ML estimates for materials that may not exist

As₃LaMg₃ in Pnma, No. 62 | ML-DFT-r2SCAN | static dielectric constant 22
AgHgPS₄ in I-4, No. 82 | ML-r2SCAN+rVV10 | shear modulus 14 GPa
BaSeO4 in P2/c, (100) surface, from the bulk band edges | ML-DFT-HSE06 | ionization energy 7.4 eV
Ba₃N₄O₉Pd₆ in I4/m, No. 87 | ML-DFT-r2SCAN | static dielectric constant 15
amorphous Zr₀.₆Ga₀.₄O₁.₈/GaN | ML-r2SCAN with hybrid band edges (remark: a learned potential made the glass; this method failed a lab check) | electron barrier 1.4 eV
non-crystalline 58.9HfO₂–30ZrO₂–11.1Al₂O₃ (mol%) | ML-r2SCAN+rVV10 (remark: a learned potential made the glass) | formation energy -3.6 eV/atom
MgRhY₂ in Fm-3m, No. 225 | ML-DFT-r2SCAN | estimated band gap 0.0 eV
crystalline MoNb electrode on amorphous HfO₂ | ML-DFT-r2SCAN (remark: a learned potential made the glass; this method failed a lab check) | effective work function 3.9 eV
HfRh on CdSe(0001) | ML-DFT-r2SCAN | interface energy 0.0 J/m²
P42/mnm ZnF2(100) on R3c BaB2O4(11-20) | ML-r2SCAN+rVV10 (remark: this method failed a lab check) | work of separation 0.9 J/m²
PbS(100) on a monoclinic Al₂O₃(100) substrate | ML-r2SCAN+rVV10 (remark: this method failed a lab check) | work of separation 0.4 J/m²
Dy₃LuO₆(100) slab in Ia-3, No. 206, from the bulk band edges | ML-r2SCAN+U (remark: 4f levels left out) | ionization energy 5.1 eV